Estimated by a model fitted to DFT

ML-estimated r2SCAN+rVV10 predicts that a P4/mmm FePt(001)/Pm3̄m SrTiO₃(110) stack (remark: this method failed a lab check: work of separation) has a work of separation of 1.65 J/m².
ML-estimated r2SCAN+rVV10 gives a Pm3̄m FeNi₃(111)/R3̄m Bi₂GeTe₄(0001) stack (remark: this method failed a lab check: work of separation) a work of separation of 1.47 J/m².
ML-estimated r2SCAN+rVV10 gives the anti-anatase-type Mo₂N(101)/Pt(111) interface (remark: this method has passed no lab check, and failed one on pairs that react) a work of separation of 3.96 J/m².
ML-estimated r2SCAN+rVV10 gives a P4₁2₁2 SiO₂(100)/Pna2₁ CdP₂(010) stack a work of separation of 1.08 J/m².